Ru(0001) on top of WSi2(110) by ML-r2SCAN+rVV10 (remark: this method failed a lab check) -> ideal work of separation 5.2 J/m2
Ba(110) on LiYF4(112) (scheelite structure) by ML-r2SCAN+rVV10 (remark: this method failed a lab check) -> ideal work of separation 0.5 J/m2
TiAl(101) on NbN(110) (rock salt structure) by ML-r2SCAN+rVV10 (remark: this method failed a lab check) -> ideal work of separation 3.7 J/m2
Ni(001) on top of bixbyite-type In2O3(110) by ML-r2SCAN+rVV10 (remark: this method failed a lab check) -> ideal work of separation 2.2 J/m2
V(110) on top of α-cristobalite-type SiO2(101) by ML-r2SCAN+rVV10 (remark: this method failed a lab check) -> ideal work of separation 0.5 J/m2
Cu3Au(111) on top of Ta-terminated Ta2N(0001) by ML-r2SCAN+rVV10 (remark: this method failed a lab check) -> ideal work of separation 4.3 J/m2
Nb(110) on top of TiO2-terminated SrTiO3(001) by ML-r2SCAN+rVV10 (remark: this method failed a lab check) -> ideal work of separation 2.6 J/m2
Ti(0001) on Ta2C(0001) (anti-CdI2 structure) by ML-r2SCAN+rVV10 (remark: this method failed a lab check) -> ideal work of separation 5.1 J/m2
Au(111) on Ti-ended Ti2AlC(0001) (211 MAX structure) by ML-r2SCAN+rVV10 (remark: this method failed a lab check) -> ideal work of separation 4.4 J/m2
RuAl(110) on top of N-terminated Ta2N(−12−11) by ML-r2SCAN+rVV10 (remark: this method failed a lab check) -> ideal work of separation 3.7 J/m2
K(110) on top of Ti-terminated Ti3SiC2(0001) by ML-r2SCAN+rVV10 (remark: this method failed a lab check) -> ideal work of separation 1.1 J/m2
Sc(0001) on top of α-cristobalite-type SiO2(111) by ML-r2SCAN+rVV10 (remark: this method failed a lab check) -> ideal work of separation 2.1 J/m2